crystal; functional; remark; predicted optical band gap (Tauc) [eV]
a-Al0.87Ge0.13O1.565; ML-r²SCAN with HSE06's shift; "a learned potential made the glass; this method failed a lab check"; 4.9
amorphous Si85B8Ba7 oxynitride with 40% N; ML-r²SCAN with HSE06's shift; "a learned potential made the glass; this method failed a lab check"; 5.2
a-CaBaOxNy (Ca:Ba = 81:19, O:N = 88:12); ML-r²SCAN with HSE06's shift; "a learned potential made the glass; this method failed a lab check"; 2.9
amorphous Si76Ca8Na8Y8 oxide; ML-r²SCAN with HSE06's shift; "a learned potential made the glass; this method failed a lab check"; 6.7
amorphous Bi43B8S49; ML-r²SCAN with HSE06's shift; "a learned potential made the glass; this method failed a lab check"; 1.3
amorphous P29As7S53Ag11; ML-r²SCAN with HSE06's shift; "a learned potential made the glass; this method failed a lab check"; 2.0
a-Si0.7Al0.14Zr0.11B0.05O1.905; ML-r²SCAN with HSE06's shift; "a learned potential made the glass; this method failed a lab check"; 6.0
amorphous Si42Zr30Ti24Fe4 oxynitride with 46% N; ML-r²SCAN with HSE06's shift; "a learned potential made the glass; this method failed a lab check"; 3.3
a-Si0.56Zr0.44O2; ML-r²SCAN with HSE06's shift; "a learned potential made the glass; this method failed a lab check"; 5.7
a-As19P7Te74; ML-r²SCAN with HSE06's shift; "a learned potential made the glass; this method failed a lab check"; 0.6
amorphous Al82Si9B5Na4 oxide; ML-r²SCAN with HSE06's shift; "a learned potential made the glass; this method failed a lab check"; 5.7
a-Ge58S24Te18; ML-r²SCAN with HSE06's shift; "a learned potential made the glass; this method failed a lab check"; 0.5
a-Hf0.56Sr0.22Al0.14Ba0.08O1.63; ML-r²SCAN with HSE06's shift; "a learned potential made the glass; this method failed a lab check"; 5.5
a-ZrCaOxNy (Zr:Ca = 84:16, O:N = 81:19); ML-r²SCAN with HSE06's shift; "a learned potential made the glass; this method failed a lab check"; 3.7
a-Si0.48La0.18Y0.18Al0.16O1.74; ML-r²SCAN with HSE06's shift; "a learned potential made the glass; this method failed a lab check"; 6.5
amorphous Nb49Sn33Co18 oxide; ML-r²SCAN with HSE06's shift; "a learned potential made the glass; this method failed a lab check"; 3.9
a-Ge24Se15Si35Te26; ML-r²SCAN with HSE06's shift; "a learned potential made the glass; this method failed a lab check"; 0.9
a-Nb0.76Y0.24O2.26; ML-r²SCAN with HSE06's shift; "a learned potential made the glass; this method failed a lab check"; 4.3
amorphous Ti73Hf16Si11 oxide; ML-r²SCAN with HSE06's shift; "a learned potential made the glass; this method failed a lab check"; 4.1
amorphous Ge20Sn23Te44Se13; ML-r²SCAN with HSE06's shift; "a learned potential made the glass; this method failed a lab check"; 0.5
amorphous Ge76S17La7 oxide; ML-r²SCAN with HSE06's shift; "a learned potential made the glass; this method failed a lab check"; 5.0
a-Ga43Ge18Se18Te21; ML-r²SCAN with HSE06's shift; "a learned potential made the glass; this method failed a lab check"; 0.9
a-HfSiOxNy (Hf:Si = 89:11, O:N = 77:23); ML-r²SCAN with HSE06's shift; "a learned potential made the glass; this method failed a lab check"; 4.0
a-As53Se21Te26; ML-r²SCAN with HSE06's shift; "a learned potential made the glass; this method failed a lab check"; 0.9